strontium copper oxide SrCuO<sub>2</sub> (Cmcm, #63) by ML-HSE06 -> normal-incidence reflectance below the band gap 0.118
Si<sub>4</sub>H<sub>4</sub>InF<sub>4</sub>N<sub>2</sub>NbO (Cmce, #64) by ML-r2SCAN and r2SCAN+rVV10 -> normal-incidence reflectance below the band gap 0.105
lanthanum aluminum oxide LaAl<sub>5</sub>O<sub>9</sub> (P2<sub>1</sub>/c, #14) by ML-HSE06 -> normal-incidence reflectance below the band gap 0.078
ErSbO<sub>4</sub> (I4<sub>1</sub>/a, #88) by ML-r2SCAN -> normal-incidence reflectance below the band gap 0.114
ordered AgTlSe<sub>0.5</sub>S<sub>1.5</sub> (C2, #5) by ML-r2SCAN and r2SCAN+rVV10 -> normal-incidence reflectance below the band gap 0.284
TiGe<sub>2</sub>O<sub>6</sub> (R-3m, #166) by ML-HSE06 -> normal-incidence reflectance below the band gap 0.104
rubidium chromium iodide RbCrI<sub>3</sub> (P-1, #2) by ML-r2SCAN+U+rVV10 and HSE06 -> normal-incidence reflectance below the band gap 0.103
ordered In<sub>0.4</sub>Al<sub>0.6</sub>N (P6<sub>3</sub>/mmc, #194) by ML-HSE06 -> normal-incidence reflectance below the band gap 0.149
Ca<sub>3</sub>Au<sub>3</sub>SbSi<sub>2</sub>O<sub>14</sub> (P321, #150) by ML-r2SCAN -> normal-incidence reflectance below the band gap 0.106
Dy<sub>2</sub>O<sub>2</sub>Se (P-3m1, #164) by ML-r2SCAN -> normal-incidence reflectance below the band gap 0.153
Li<sub>6</sub>HfH<sub>2</sub>O<sub>6</sub> (R-3, #148) by ML-r2SCAN -> normal-incidence reflectance below the band gap 0.071
neodymium molybdenum oxide Nd<sub>2</sub>MoO<sub>6</sub> (C2/c, #15) by ML-r2SCAN -> normal-incidence reflectance below the band gap 0.127
MgNaSeF (P4/nmm) by ML-r2SCAN -> normal-incidence reflectance below the band gap 0.093
K<sub>2</sub>TcF<sub>6</sub> (potassium hexafluorotechnetate(IV)) (P-3m1, #164) by ML-HSE06 -> normal-incidence reflectance below the band gap 0.0392
Ga<sub>3</sub>BAsP<sub>7</sub> (I-43m, #217) by ML-r2SCAN -> normal-incidence reflectance below the band gap 0.286
Y<sub>6</sub>Zr<sub>6</sub>Te<sub>6</sub>WO<sub>18</sub> (Pm, #6) by ML-HSE06 -> normal-incidence reflectance below the band gap 0.188
MgSc2Te4 (P-3m1) by ML-HSE06 -> normal-incidence reflectance below the band gap 0.239
Nd3Si2O6Cl5 (P3121) by ML-HSE06 -> normal-incidence reflectance below the band gap 0.077
CsTaPS6 (P21/c) by ML-HSE06 -> normal-incidence reflectance below the band gap 0.130
Ca3Te2S (P42/ncm) by ML-r2SCAN and r2SCAN+rVV10 -> normal-incidence reflectance below the band gap 0.165
CsVS2 (C2/c) by ML-r2SCAN+U+rVV10 and PBEsol+U -> normal-incidence reflectance below the band gap 0.165
La2 Mg4 O12 Ru1 Sb1 (C2/m) by ML-HSE06 -> normal-incidence reflectance below the band gap 0.120
C<sub>14</sub>H<sub>14</sub>INO (P2<sub>1</sub>, #4) by ML-r2SCAN and r2SCAN+rVV10 -> normal-incidence reflectance below the band gap 0.073
calcium vanadium sulfide Ca<sub>2</sub>V<sub>2</sub>S<sub>7</sub> (C2/m, #12) by ML-r2SCAN -> normal-incidence reflectance below the band gap 0.193